Estimates, from a fitted model

# ML-estimated Debye characteristic temperature [kelvin]; ML-estimated atomic volume [Å³ per atom]; ML-estimated Vickers hardness H_V [HV]; ML-estimated modulus of compression [gigapascals]
Mo0.95Co0.05, 440 15.3 373 270
Al0.14Pd0.86Te2, 210 24 263 69
ErCo2S2, 340 15.2 400 110
Ni0.85V2Se3.84S0.16, 280 17.8 391 80
Cu0.85Fe0.15, 340 12.0 320 140
In1.7Bi0.3Al (space group I4/mcm), 160 24 123 50
Au0.68Pt0.32Te2, 180 26 148 51
SnBi4Se7, 170 28 99 44
Hf0.95Zr0.05GaCo2, 370 13.7 931 180
HoBiTe3O12, 370 13.3 709 100
LaFe4Ge12, 380 16.3 647 110
Ni0.75Au0.25Ga2, 300 15.5 467 110
Te15Ir2Rh15 (space group Pm-3m), 230 19.4 410 120
HoP6Rh2, 470 16.0 1062 160
TaRuGa, 310 15.3 794 220
SrAs, 250 31 285 46